CrAg5 in C2221 was studied in ML-r2SCAN, quasi-harmonic to first order, where its mean linear thermal expansion at 300 K by r2SCAN equals 20 10⁻⁶/K.
InGa3Sb4 in P-43m was studied in ML-r2SCAN+rVV10, where its mean lattice thermal conductivity with one isotope of each element at 300 K by the Boltzmann equation in r2SCAN equals 18 W/(m K).
Within ML-DFT (r2SCAN), the (10-10) surface of Fe2Be3Al in P63/mmc is found to have a surface energy of 2.3 J/m².
Within an ML model of a dielectric-dependent hybrid+SOC, the SrSn0.25Zr0.75O3–Pb0.5Sr0.5HfO3 heterointerface, pseudomorphic on SrZr0.75Sn0.25O3(001) (remark: this method failed a lab check) is found to have a hole barrier from the first layer into the second of -1.3 eV.
YThO2N in P3m1 was studied in ML-r2SCAN+rVV10, where its estimated band gap equals 3.2 eV.
Within ML-r2SCAN+rVV10, amorphous Mo90Al10 oxide (remark: a learned potential made the glass) is found to have a density of 4.5 g/cm³.
Th3Sc12Sb2As16 in Amm2 was studied in ML-DFT (r2SCAN), where its resistivity at 300 K equals 37 μΩ cm.
Within ML-r2SCAN+rVV10 with HSE06 band edges, single-layer tungsten disulfide in contact with Nb2CS2 (remark: this method failed a lab check) is found to have an electron barrier of 1.8 eV.
Within ML-DFT (r2SCAN), NiRuCuSi in F-43m is found to have a shear modulus of 83 GPa.
Within ML-r2SCAN+rVV10, Ta3IrS8 (2L) (remark: this method failed a lab check) is found to have a work of separation of 0.34 J/m².
Within ML-DFT (r2SCAN), a (0001) slab of sulfoapatite Ba10(PO4)6S is found to have a surface energy of 0.5 J/m².
Within ML-DFT (r2SCAN), Cr2GaHf in P63/mmc (remark: without LO-TO splitting) is found to have a highest zone-center phonon frequency of 273 cm⁻¹.
La5InTe6O2 in P3 was studied in ML-r2SCAN and r2SCAN+rVV10, where its electronic permittivity equals 9.
Interstitial Se in MgCa2Se3 in P-3m1 was studied in ML-hybrid DFT (HSE06) (remark: further charges may be stable), where its transition level above valence band (+1/0) equals 0.4 eV.
Within ML-r2SCAN with HSE06 band edges, oxygen-site nitrogen in MgSeO3 in Pnma (remark: further charges may be stable) is found to have a transition level above valence band (0/-1) of 2.2 eV.
R-3m NaInS2(10-14) on F-43m CdSe(110), fit 3 was studied in ML-r2SCAN+rVV10 with HSE06 band edges, where its valence offset (film less substrate) equals -0.7 eV.